| Compound | Space group | Case | Theory | Remark | Result |
|---|---|---|---|---|---|
| Ca2Sc3Pd4 | Pnma | (101) surface | ML-r²SCAN | - | electron work function 3.00 eV |
| SnGe2S3 | P2_1/m | - | ML-HSE06 | - | estimated band gap 0.93 eV |
| Ca2SrSb2 | Cmc21 | - | ML-r2SCAN+rVV10 | - | modulus of rigidity 16.4 GPa |
| Ge0.51Se0.49 glass | - | - | ML-r2SCAN+rVV10 | a learned potential made the glass | Young's modulus E 31.5 GPa |
| MoPd6Sn | P4/mmm | - | ML-r²SCAN | - | B0 187 GPa |
| Rb3DySb2 | P-3m1 | (10-10) surface plane | ML-r²SCAN | - | surface energy per unit area 0.27 J m⁻² |
| Ti8AlSiGe7 | P-43m | neutral Ge vacancy defect, germanium-rich environment | ML-r²SCAN | - | E_form 1.62 eV |
| junction between AlAsSb (Sb fraction 0.25) and InGaSb (In fraction 0.125), strained to In0.9375Ga0.0625As (001) | - | - | ML-HSE06 + spin-orbit coupling | this method failed a lab check | conduction band offset (In0.125Ga0.875Sb relative to AlAs0.75Sb0.25) 0.04 eV |
| HfTe | P6_3/mmc | (10-12) surface plane | ML-r²SCAN | - | electron work function 3.55 eV |
| KZnAlF6 | Imma | - | ML-r²SCAN | - | conduction-band effective mass 0.57 m_e |
| B-terminated ReB2(0001)/Ir(001) interface | - | - | ML-r2SCAN+rVV10 | this method failed a lab check | work of separation 4.39 J m⁻² |
| orthorhombic BiNbO4 | - | H interstitial defect | an ML model of the study of a defect (r2SCAN, against HSE06's band edges) | further charges may be stable | ΔHf of the defect at EF = E_VBM + Eg/2 in its most favorable growth limit 0.01 eV |
| SrMgZnF6 | P-31c | Fe atom occupying a Sr lattice site, growth conditions giving the lowest defect formation energy | ML-r2SCAN with HSE06 band edges | further charges may be stable | energy of defect formation with the Fermi level at the gap centre 1.23 eV |
| Fd-3m PrMg2(100) on F-43m ZnS(110) | - | - | ML-r2SCAN+rVV10 | this method failed a lab check | work of separation 1.59 J m⁻² |
| NiAl/c-BN(001) | - | - | ML-r²SCAN | - | specific interface energy γi 3.82 J m⁻² |
| non-crystalline Co0.55B0.3Zr0.15 | - | - | ML-r²SCAN | a learned potential made the glass | E_form -0.17 eV per atom |
| aluminum strontium oxynitride glass (Al0.72Sr0.28O0.989N0.247) | - | - | ML-r2SCAN with HSE06's shift | a learned potential made the glass; this method failed a lab check | estimated Tauc bandgap Eg 4.35 eV |
| Rb2Na4Y6Te3S9 | P2_1 | - | ML-r2SCAN and r2SCAN+rVV10 | - | high-frequency dielectric constant 5.18 |
| W(110)/1L-Bi2Te3 contact | - | - | ML-r2SCAN+rVV10 with HSE06 band edges | this method failed a lab check | Schottky barrier Φn -0.61 eV |
| MnTi2O5 | P-1 | - | ML-r²SCAN | - | high-frequency dielectric constant 6.12 |
| ordered inverse spinel Mg2MnO4 | - | - | ML-r2SCAN+U | - | B0 163 GPa |
| Gd2YO2 | I4/mmm | - | ML-r²SCAN | - | free-carrier plasma frequency 2.59 eV |
| Te0.7Nb0.16Se0.14 glass | - | - | ML-r2SCAN+rVV10 | a learned potential made the glass | Young's modulus E 22.0 GPa |
| S0.69As0.22Al0.09 glass | - | - | an ML model of a learned potential | - | mass density (ρ) 2.59 g/cm³ |
| NaReO4 | I4_1/a | (100) surface plane, from the bulk band edges | ML-HSE06 | - | ionisation energy 8.97 eV |
| MgGa2Se4 | P-421m | (101) surface | ML-r2SCAN+rVV10 | - | ionisation energy 6.10 eV |
| TiAl2/GaN(0001) | - | - | ML-r2SCAN with HSE06 band edges | this method failed a lab check | Schottky barrier Φn 0.35 eV |
| MgFe2O4 | Fd-3m | Mg migration by the vacancy mechanism, charge: 2, path: the easiest | ML-HSE06 on a learned potential's paths | - | activation energy for migration 0.76 eV |
| FeO(ClO4) | C2/c | neutral O vacancy defect, oxygen-rich environment | ML-r2SCAN+U | - | E_form 0.50 eV |
| body-centered cubic Mo | - | dilute-limit Sn incorporation | ML-r²SCAN | - | ΔH_sol (elemental solute reference) 0.58 eV |
| amorphous Co59Zr27La14 | - | - | ML-r²SCAN | a learned potential made the glass | mass density (ρ) 7.53 g/cm³ |
| Pnnm RuSb2(110) grown on C2/c SrGa4O7(110) | - | - | ML-r2SCAN+rVV10 | this method failed a lab check | work of separation 0.99 J m⁻² |